* HfC/InAlAs2(110) metal-semiconductor junction: ML-DFT-r2SCAN interfacial energy γ 0.91 J/m^2
* TiCr2/SiGe(110) metal-semiconductor junction: ML-DFT-r2SCAN interfacial energy γ 0.21 J/m^2
* Ru2Si/GaAs(001) metal-semiconductor junction: ML-DFT-r2SCAN interfacial energy γ 1.13 J/m^2
* Ta/InP(001) metal-semiconductor junction: ML-DFT-r2SCAN interfacial energy γ -0.46 J/m^2
* PdGa5/ZnSe(001) metal-semiconductor junction: ML-DFT-r2SCAN interfacial energy γ 0.39 J/m^2
* TiAl/ZnSe(110) metal-semiconductor junction: ML-DFT-r2SCAN interfacial energy γ 0.34 J/m^2
* Ti2Pd/Ga2AsP(110) metal-semiconductor junction: ML-DFT-r2SCAN interfacial energy γ 0.14 J/m^2
* RhBi/GaN(10-10) metal-semiconductor junction: ML-DFT-r2SCAN interfacial energy γ 1.69 J/m^2
* ZrC on Si(110), with segregated La: ML-DFT-r2SCAN interfacial energy γ 0.35 J/m^2
* Er5Ga3/Ga2AsP(110) metal-semiconductor junction: ML-DFT-r2SCAN interfacial energy γ -1.20 J/m^2
* VH2/c-BN(110) metal-semiconductor junction: ML-DFT-r2SCAN interfacial energy γ 3.10 J/m^2
* NbSi2/ZnO(10-10) metal-semiconductor junction: ML-DFT-r2SCAN interfacial energy γ 1.26 J/m^2
* TiRh3 on InAs(001): ML-DFT-r2SCAN interfacial energy γ 0.56 J/m^2
* Cr3Ga/AlN(0001) metal-semiconductor junction: ML-DFT-r2SCAN interfacial energy γ 2.73 J/m^2
* ErAs on BAs(001): ML-DFT-r2SCAN interfacial energy γ 1.12 J/m^2
* ScPd3/BP(001) metal-semiconductor junction: ML-DFT-r2SCAN interfacial energy γ 0.91 J/m^2